| Crystal | Space group | Theory | Result |
|---|---|---|---|
| LiInGe2O6 | C2/c | ML-r2SCAN meta-GGA | universal anisotropy index 0.62 |
| Y3Co3C | Fd-3m | ML-r2SCAN meta-GGA | reflectance (633 nm) 55.2 % |